Q: What does ML-DFT-r2SCAN give for Sr3TeS6 in P2_1/c?
A: The estimated gap slope with log volume is -1.23 eV.

Q: What does ML-r²SCAN+rVV10 shifted to the HSE06 gap give for C13H22O2 in P2_1?
A: The refractive index at 589 nm is 1.62.

Q: What does ML-r²SCAN+U shifted to the HSE06 gap give for BaTePtO6 in P-31c?
A: The refractive index at 589 nm (along c) is 1.93.

Task: estimate the ML-r²SCAN with HSE06's shift result for non-crystalline In0.51Y0.4Hf0.09O1.545 (remark: a learned potential made the glass; this method failed a lab check).
Answer: refractive index at 633 nm 2.052